HoAl3 [Pm-3m] by ML-r2SCAN meta-GGA -> theoretical density 5.37 g/cm^3
TaPd6Cu5 [Pmmm] by ML-r2SCAN meta-GGA -> theoretical density 11.6 g/cm^3
Cu₃PdLa₄ [Pmm2] by ML-r2SCAN meta-GGA -> theoretical density 7.08 g/cm^3
C₁₈H₁₆NiAg₅O₄ [P1̄] by ML-r2SCAN+rVV10 -> theoretical density 3.08 g/cm^3